Estimates from a network trained on simulations for real and hypothetical materials:

With ML-DFT-r2SCAN, we obtain for Mg2Ge3O8 (C2/m, monoclinic) a ⟨ħω_LO⟩ of 84 meV.
With ML-r2SCAN with HSE06's shift, we obtain for amorphous SiO$_{2}$/ZrO$_{2}$-doped TiO$_{2}$ (16 mol% SiO$_{2}$ and 3 mol% ZrO$_{2}$) (remark: a learned potential made the glass; this method failed a lab check) a real part of the refractive index at 633 nm of 2.24.
With ML-DFT-r2SCAN, we obtain for Nb2Rh9Y (C2/m) a T_lum (film thickness 10 nm) of 12 %.
With ML-DFT-r2SCAN, we obtain for WFe5V2 (Amm2, orthorhombic) a crystal binding energy relative to isolated atoms of 5.1 eV/atom.